Estimates from a network trained on simulations for real and hypothetical materials:

- Bi(0001)/monolayer MoTe₂ junction: ML-r2SCAN+rVV10 unrelaxed work of adhesion 0.30 J/m^2
- crystalline TaW/amorphous ZrO₂ interface, with 2 interfacial O atoms per nm²: ML-r2SCAN (remark: a learned potential made the glass; this method failed a lab check) effective work function 3.86 eV
- ZnAl₃O₅ (zinc aluminum oxide) [C222₁, No. 20]: ML-r2SCAN formation energy -2.85 eV/atom
- NaAg(PO2)2 [Fdd2]: ML-HSE06 high-frequency relative permittivity 3.05
- amorphous (La₂O₃)₀.₄₇(TiO₂)₀.₂₈₈(ZrO₂)₀.₁₉₇(Sc₂O₃)₀.₀₄₅: ML-r2SCAN+rVV10 (remark: a learned potential made the glass) mass density 5.71 g/cc
- K₄WO₂(PO₄)₂ [P4₂/nmc, No. 137]: ML-r2SCAN high-frequency relative permittivity 2.51
- Re3Tl on amorphous SiO2: ML-r2SCAN (remark: a learned potential made the glass) unrelaxed W_sep 0.19 J/m^2
- HfZr₂TaTi₄N₈ [Fm3̄m, No. 225]: ML-PBEsol formation energy -1.80 eV/atom